Pa$_{2}$N$_{3}$ (space group Ia$\bar{3}$) by ML-HSE06 → estimated band gap 0.0 eV
Sc$_{2}$TiSnO$_{6}$ (space group P6$_{3}$/mcm) by ML-HSE06 → estimated band gap 2.6 eV
MgSeO$_{4}$ (space group Ima2) by ML-DD-r2SCANH with spin-orbit coupling → estimated band gap 7.6 eV
CaHf$_{3}$O$_{7}$ (space group Pnma) by ML-GW (G0W0@r2SCAN) → estimated band gap 6.1 eV
Bi$_{4}$PtS$_{5}$ (space group Cm) by ML-HSE06 → estimated band gap 0.5 eV
Gd$_{9}$Al$_{7}$O$_{8}$ (space group P2$_{1}$/m) by ML-HSE06 → estimated band gap 0.0 eV
Mg$_{2}$ZrS$_{4}$ (space group Cmcm) by ML-HSE06 → estimated band gap 1.4 eV
Sr$_{11}$CoSb$_{9}$ (space group Iba2) by ML-HSE06 → estimated band gap 0.7 eV
CsCaCdBr$_{5}$ (space group C2/c) by ML-HSE06 → estimated band gap 4.6 eV
Na3Th2NpN6 (space group C2/m) by ML-HSE06 → estimated band gap 2.2 eV
MgSe (space group Fm$\bar{3}$m) by ML-HSEsol → estimated band gap 2.7 eV
Th$_{15}$Pa$_{2}$Ge$_{3}$W$_{2}$Se$_{13}$ (space group Cmmm) by ML-HSE06 → estimated band gap 0.0 eV
RbCoC4O4 (space group C2/c) by ML-HSE06 → estimated band gap 5.2 eV
Bi$_{3}$In$_{5}$O$_{12}$ (space group Ia$\bar{3}$d) by ML-HSE06 → estimated band gap 3.7 eV
AgPaS$_{3}$ (space group I4/mcm) by ML-HSEsol → estimated band gap 1.2 eV
FeYO$_{2}$At (space group C2) by ML-HSE06 → estimated band gap 2.8 eV
C$_{10}$H$_{14}$O$_{3}$Se (space group P$\bar{1}$) by ML-HSE06 → estimated band gap 4.7 eV
Sr$_{4}$TiNb$_{3}$O$_{12}$ (space group Im$\bar{3}$m) by ML-HSE06 → estimated band gap 0.0 eV
O$_{12}$H$_{12}$Cu$_{3}$N$_{8}$ (space group P$\bar{1}$) by ML-HSE06 → estimated band gap 3.0 eV
LiC$_{2}$AsS$_{4}$ (space group I$\bar{4}$2m) by ML-DD-r2SCANH with spin-orbit coupling → estimated band gap 2.6 eV
C$_{16}$H$_{22}$ORu (space group P$\bar{1}$) by ML-HSE06 → estimated band gap 4.0 eV
BeAl$_{2}$GeS$_{6}$ (space group Cmc2$_{1}$) by ML-HSE06+D3 → estimated band gap 2.7 eV
Ce4ThUTl6Se12 (space group P1) by ML-HSE06 → estimated band gap 1.8 eV
NiMn2Te3 (space group P21/m) by ML-HSE06 → estimated band gap 0.0 eV